Values estimated by a neural network.

With ML-HSE06 hybrid DFT, we obtain for CdAg5Ba6Li5As4Si2S24 (No. 1) a predicted band gap of 2.48 eV.
Calculations on Na3AgO2 (Ibam) with ML-GW (G₀W₀@r2SCAN) yield a predicted band gap of 2.79 eV.
With ML-HSE06 hybrid DFT, we obtain for BiNbTi2O2 (No. 2) a predicted band gap of 0.00 eV.
Calculations on Zn2AlPTe2 (I-4) with ML-HSE06 hybrid DFT yield a predicted band gap of 2.43 eV.
Calculations on RbNaAl2Cl8 (R-3) with ML-DD-RSH-CAM with spin-orbit coupling yield a predicted band gap of 9.67 eV.
With ML-GW (G₀W₀@HSE06), we obtain for MnMg5S6 (No. 12) a predicted band gap of 4.20 eV.
With ML-HSE06 hybrid DFT, we obtain for ScF2 (P-3m1) a predicted band gap of 0.34 eV.
With ML-GW (G₀W₀@r2SCAN), we obtain for C20H26N4O6 (No. 2) a predicted band gap of 5.14 eV.
Calculations on OsAsS (No. 4) with ML-HSE06 hybrid DFT yield a predicted band gap of 1.80 eV.
Calculations on Cs2GeO3 (No. 40) with ML-HSE06 hybrid DFT yield a predicted band gap of 5.05 eV.
Calculations on PbSnPu2Cl12 (No. 123) with ML-HSE06 hybrid DFT yield a predicted band gap of 1.98 eV.
Calculations on Ca2InRuO6 (C2/m) with ML-HSE06 hybrid DFT yield a predicted band gap of 2.48 eV.
Calculations on TlYMo2O6 (No. 148) with ML-HSE06 hybrid DFT yield a predicted band gap of 2.26 eV.
With ML-HSE06 hybrid DFT, we obtain for Ag2RbSbCl6 (No. 146) a predicted band gap of 3.70 eV.
Calculations on PbC2O4 (No. 2) with ML-HSE06 hybrid DFT yield a predicted band gap of 4.23 eV.
With ML-HSE06 hybrid DFT, we obtain for Ca3NaB8C12 (No. 25) a predicted band gap of 0.00 eV.
With ML-GW (G₀W₀@r2SCAN), we obtain for Pb26NiS27 (R3m) a predicted band gap of 0.85 eV.
With ML-HSE06 hybrid DFT, we obtain for BiMnCrO5 (P3m1) a predicted band gap of 0.72 eV.
With ML-HSE06 hybrid DFT, we obtain for Mo2GaN (P63/mmc) a predicted band gap of 0.00 eV.
Calculations on ordered Rb0.8Na0.2Br (No. 71) with ML-HSE06 hybrid DFT yield a predicted band gap of 5.34 eV.
Calculations on Fe2RhTe3 (P21/m) with ML-HSE06 hybrid DFT yield a predicted band gap of 0.00 eV.
With ML-HSE06 hybrid DFT, we obtain for Na2CeCl6 (P42/mnm) a predicted band gap of 3.07 eV.
With ML-HSE06 hybrid DFT, we obtain for V2La4O11 (No. 5) a predicted band gap of 4.38 eV.
Calculations on Rb2K4Mg2S5 (C2/m) with ML-HSE06 hybrid DFT yield a predicted band gap of 3.44 eV.